A fitted model's guesses (not first-principles results)

When Sr₇MgAl₁₂O₂₄Po₂(022̄1) surface (R3m) is calculated with ML-r²SCAN, the γ_surf is 1.2 J m⁻².
We ran ML-r²SCAN+rVV10 with HSE06 band edges on a P3₁21 Se(101̄0)/F4̄3m GaP(110) heterostructure and found that its valence-band edge of Se above that of GaP is 0.2 eV.
We ran ML-PBEsol+U on CoSnNbO6 (P21212) and found that its static εr is 26.
When Hg₃MnO₂F₆ (C2/m) is calculated with ML-r²SCAN+U+rVV10, the effective mass (holes) is 2.5 m_e.
When a GaSb channel with an a-InN dielectric is calculated with ML-r²SCAN with hybrid band edges (remark: a learned potential made the glass; this method failed a lab check), the conduction band offset (InN relative to GaSb) is -0.6 eV.
When Al₅In₃MoRu₄Pt₂ (I4/mmm) is calculated with ML-r²SCAN, the estimated electronic band gap is 0.0 eV.
When ordered HfIn₀.₅Al₀.₅ (P4/mmm) is calculated with ML-r²SCAN, the intraband plasma energy at the r2SCAN level is 5.3 eV.
We ran ML-r²SCAN+rVV10 on non-crystalline Hf₀.₉₁Mg₀.₀₉O₁.₉₁ (remark: a learned potential made the glass) and found that its density ρ is 9.2 g/cm3.
We ran ML-r²SCAN+rVV10 on non-crystalline InOxNy (N/(N+O) = 0.25) (remark: a learned potential made the glass) and found that its density ρ is 6.9 g/cm3.
We ran ML-r²SCAN with HSE06 band edges on the Ni₃Si/3C-SiC(110) interface (remark: this method failed a lab check) and found that its n-SBH is 0.6 eV.
When HfMg₂₄Zr₂Hg₉S₃₆ (Cc) is calculated with ML-G0W0 with spin-orbit coupling, the estimated electronic band gap is 1.2 eV.
When a neutral O vacancy in Mg11Mn7V10P2O37 (C2/m) (O-rich) is calculated with ML-r²SCAN+U, the defect formation energy is 5.5 eV.
When the interchange of one Ti atom and one Y atom in YTi₃N₄ (Pm3̄m) (charge: 0) is calculated with ML-r²SCAN, the ΔE for site exchange of a nearby atom pair is -0.8 eV.
We ran ML-HSE06 on B2Sn2O7 (C2/c) and found that its formation energy per atom is -2.0 eV per atom.
We ran an ML model of the study of a defect (r²SCAN, against HSE06's band edges) on a Mg interstitial defect in Sr₂NiHgIrO₇ (Cm) (remark: further charges may be stable) and found that its defect formation enthalpy at mid-gap EF under the growth conditions most favourable to the defect is 2.0 eV.
We ran ML-r²SCAN on SrAu₂Si(1 1 0) surface (Cmcm) and found that its γ_surf is 0.7 J m⁻².
When interstitial O in Li2RuVO6 (Pc) (in the growth that favours it most) is calculated with ML-r²SCAN with HSE06 band edges (remark: further charges may be stable), the defect formation energy at mid-gap is 2.7 eV.
We ran ML-PBEsol+U on AlTi(BO₃)₂ (P2/c) and found that its electronic part of the relative permittivity (εel) is 3.7.
When Nd₅Ga₃Ni₂Ge₂Sb₃ (P4/mmm) is calculated with ML-r²SCAN, the electrical resistivity at 300 K is 60 μΩ cm.
When Y₂FeIr₄Pd₃ (Amm2) is calculated with ML-r²SCAN, the estimated electronic band gap is 0.0 eV.
When a R3m Sb₂TeSe₂(0001)/P4/nmm NaMgAs(001) heterostructure is calculated with ML-r²SCAN+rVV10 with HSE06 band edges, the valence-band edge of Sb₂TeSe₂ above that of NaMgAs is -0.7 eV.
When CsIn₄Zr₈N₁₅ (C2/m) is calculated with ML-r²SCAN, the estimated electronic band gap is 1.5 eV.
We ran ML-r²SCAN with HSE06 band edges on Ca on Rb's site in RbHfF5 (Cmce) (remark: further charges may be stable) and found that its trap level Et − Ev (+/0) is 7.8 eV.
When Fm3̄m TiN(100)/R3m InGaZnO₄(112̄0) is calculated with ML-r²SCAN+rVV10 with HSE06 band edges (remark: this method failed a lab check), the n-SBH is -0.2 eV.
When non-crystalline Ta₂O₅-SiO₂-Y₂O₃-TiO₂ (36.3 mol% Ta₂O₅, 14.8 mol% TiO₂ and 11.9 mol% Y₂O₃, balance SiO₂) is calculated with an ML model of a learned potential, the density ρ is 5.3 g/cm3.
When NiAl(110) on Sr-ended SrHfO3(010) (orthorhombic perovskite structure) is calculated with ML-r²SCAN+rVV10 with HSE06 band edges, the n-SBH is 2.1 eV.
We ran ML-r²SCAN on the (110) surface of Sr7HfCu7Ni5Ag7 (Cmcm) and found that its vacuum work function is 2.9 eV.
We ran ML-HSE06 on BiTiNbO₆(0001) surface (P3̄1c) (from the bulk band edges) and found that its ionization potential is 5.4 eV.
We ran ML-r²SCAN on La in the Al matrix (T = 500 K) and found that its intergranular segregation free energy is -1.8 eV.
When a-HfO₂ with a crystalline Rh₃Ti metal gate, with 2 interfacial O atoms per nm² is calculated with ML-r²SCAN (remark: a learned potential made the glass), the unrelaxed work of separation is 3.3 J m⁻².
We ran ML-r²SCAN+U on YMgF₇ (P2₁/c) and found that its effective mass (holes) is 13 m_e.
We ran ML-r²SCAN with HSE06's shift on amorphous Nb48Pb35Sn17 oxide (remark: a learned potential made the glass; this method failed a lab check) and found that its estimated Eg (Tauc) is 3.8 eV.